Approximate values: calculated results with some random noise added.

Based on approximate r²SCAN+rVV10 with HSE06 band edges, the valence band lineup (bottom layer measured from the top layer) for a MgI<sub>2</sub>/SnS<sub>2</sub> heterobilayer (remark: this method failed a lab check: barrier for holes) is estimated at about -0.6 eV.
For the segregation energy normalized by the number of defects of a Ru (10-13) grain boundary with interstitial O at sites 1 and 2 and substitutional O at the tight site, approximate r²SCAN (VASP, on a learned potential's structure, cutoff ev: 450, mesh ang: 32, semicore: True) yields -1.3 eV.
According to approximate hybrid DFT (HSE06), the E<sub>bind</sub> (Hf<sub>Si</sub> (q = -2) + O<sub>N</sub> (q = -1) → (Hf<sub>Si</sub>-O<sub>N</sub>) (q = -3), energy cost of separating the pair) for Hf on Si's site next to O on N's site in beta-Si3N4 (P63/m) (remark: some electrons of Hf_Si(-2) may be the host's own; the host may rearrange around O_N(-1)) equals about 2.1 eV.
According to approximate r²SCAN+rVV10, the work of separation (WoS) for the BAsO<sub>4</sub>(100) [I-4]/SiC(100) [F-43m] interface equals about 3.32 J m-2.
Modelling N migration by the vacancy mechanism in MgO (Fm-3m, rock-salt, on O's site, paired with a vacancy of O, charge +1) with approximate DFT (r2SCAN), one finds that the energy barrier for three-dimensional migration is 2.39 eV.
For H in an interstitial position next to a C-on-Si antisite defect in 3C-SiC, the E<sub>bind</sub> (neutral defects, energy cost of separating the pair) expected from approximate hybrid DFT (HSE06) is about 1.94 eV.
For reference, the approximate DFT (r2SCAN) E<sub>m</sub> along [0 1 0] for H migration by the interstitial mechanism in Al2O3 (C2/m, θ-phase, charge -1) is 1.47 eV.
